Surrogate-model predictions

ML-predicted HSE06 gives a Ta_Hf-Cr_i pair in m-hafnium oxide (remark: shallow levels aren't counted) a (+2/+1) defect level above the top of the valence band of 3.39 eV.